compound & symmetry & system & method & remark & result \\
\hline
Cr75Ni25 metallic glass & - & - & ML-r²SCAN & a learned potential made the glass & energy of formation 0.4 eV/atom \\
YCoSi (yttrium cobalt silicide) & No. 129 & neutral Y-site vacancy, Y-rich & ML-r2SCAN+rVV10 & - & formation energy 4.0 eV \\
amorphous 22.7Al2O3-40.5SiO2-36.8MgO (mol%) & - & - & ML-r2SCAN+rVV10 & a learned potential made the glass & mass density (ρ) 2.8 g/cm3 \\
YHf2Co3 & P4/mmm & - & ML-r²SCAN & - & predicted energy band gap 0.0 eV \\